Estimates for ideal, clean interfaces

estimated r²SCAN+rVV10 run on CuPd(110) bonded to PtSi(210) (MnP structure) (remark: this method has passed no lab check, and failed one on pairs that react) finished: work of separation = 3 J/m²
estimated r²SCAN+rVV10 run on TaN(10-11) [P-6m2] deposited on L21 Co2FeAl(100) finished: work of separation = 4.3 J/m²
estimated r²SCAN+rVV10 run on hexagonal MnSb(10-10) deposited on monoclinic TaSe3(10-2) finished: work of separation = 0.5 J/m²
estimated r²SCAN+rVV10 run on C2/m ZnV2O6(201) on R-3m RbNdO2(0001) finished: work of separation = 0.8 J/m²
estimated r²SCAN+rVV10 run on tetragonal Ta2Si(101) deposited on rhombohedral CsICl2(01-12) (remark: this method failed a lab check: work of separation) finished: work of separation = 2.1 J/m²
estimated r²SCAN+rVV10 run on cubic La2O3(110) deposited on cubic GeTe(110) finished: work of separation = 0.8 J/m²
estimated r²SCAN+rVV10 run on fcc Rh(110) deposited on tetragonal Bi2O2Se(101) (remark: this method failed a lab check: work of separation) finished: work of separation = 1.8 J/m²
estimated r²SCAN+rVV10 run on tetragonal Cu2ZnSiTe4(110) deposited on tetragonal AgAlSe2(101) finished: work of separation = 0.5 J/m²